Estimates for ideal, clean interfaces

Formula	Theory	Remark	Work of separation [J/m²]
Ir(001) on Re-ended ReB2(0001) (rhenium diboride structure)	ML-predicted r²SCAN+rVV10	this method has passed no lab check, and failed one on pairs that react	6.18
Pm-3m HoTl(110) on Pnma TcP3(100)	ML-predicted r²SCAN+rVV10	this method failed a lab check: work of separation	2.25
Ru(0001) coating on PtSi(210) (MnP structure)	ML-predicted r²SCAN+rVV10	this method has passed no lab check, and failed one on pairs that react	3.34
R-3c Ga₂O₃(10-11)/P-3m1 TiS₂(0001) interface	ML-predicted r²SCAN+rVV10	-	0.43